Formula  Symmetry  Case  Theory  Workfunction [eV]
Yb5Ga3  P63/mcm  (10-11) surface  ML-r2SCAN+rVV10  3.06
monoclinic Lu2PtCu6(11-2) slab  C2/m  -  ML-r²SCAN  3.98
tetragonal Ti4Co9Al3(112) slab  P4/mmm  -  ML-r²SCAN  4.38
DyGaPd  Cmcm  (151) surface  ML-r²SCAN  3.65
tetragonal CrCo4Zn3(114) slab  I4/mmm  -  ML-r²SCAN  4.74
monoclinic Rh5Si2Se3(010) slab  C2/m  -  ML-r²SCAN  5.01
tetragonal SrZrAs(001) slab  P4/nmm  -  ML-r2SCAN+rVV10  2.62
ScRhCu  Pnma  (001) surface  ML-r2SCAN+rVV10  4.01